compound & functional & remark & Young's modulus (Y) [GPa] \\
\hline
Zr$_{0.94}$Y$_{0.06}$O$_{1.609}$N$_{0.24}$ glass & ML-r2SCAN+rVV10 & a learned potential made the glass & 142 \\
amorphous Hf44W36Sr20 oxide & ML-r2SCAN+rVV10 & a learned potential made the glass & 66 \\